Estimates, from a fitted model

For each compound: ML-estimated C44 [gigapascals]; ML-estimated melting point [K]; ML-estimated volume per atom [Å^3]; ML-estimated incompressibility [gigapascals]; ML-estimated coefficient of thermal expansion [10⁻⁶/K]
rhodium silicide Rh3Si: 95 1700 13.26 251 10.1
Mo5GeSn2: 87 1900 16.48 200 8.7
RbSb3Cl16: 5.1 370 31.0 8.8 34.8
intermetallic Cd0.75Pd0.25: 34.1 980 18.67 86 21.5
mercury dihydride (HgH2): 6.1 300 15.07 14.6 30.5
rubidium lithium scandium bromide Rb2LiScBr6: 9.0 900 31.1 17.5 33.8
CrAgIn2: 37.2 930 19.04 73 18.0
TlInO2: 26.0 1300 15.90 86 11.6